Q: What does ML-r2SCAN+rVV10 shifted to the HSE06 gap give for monoclinic Li3Ti2Ag3Se7 (C2/c)?
A: The birefringence at 589 nm is 0.64.

Task: estimate the ML-r²SCAN result for tetragonal YSbPO (P4/nmm).
Answer: daylight through a 10 nm film 54.5 %